Rough figures, taken from calculations and perturbed at random.

[approximate r2SCAN] The E_rel (lowest found at r = 5.08 Å, q = 0, zero at the nearest pair) for a chlorine–niobium defect pair (ClS–NbMo) in 2H-moly disulfide (P6_3/mmc) is about 0.23 eV.
Note that the approximate r2SCAN formation energy ΔEf per vacancy for vacancy-assisted diffusion of substitutional tantalum on ruthenium sites in hcp elemental ruthenium is about 2.98 eV.
For the Σ13(510) boundary of W with P occupying interstitial position 3, the segregation energy per defect at the approximate r2SCAN (VASP, on a learned potential's structure, coarse mesh) level of theory is about -2.08 eV.
Question: For palladium containing dissolved germanium at 650 kelvin, what is the grain-boundary segregation free energy ΔG_seg in approximate r2SCAN? Answer: -0.80 eV.
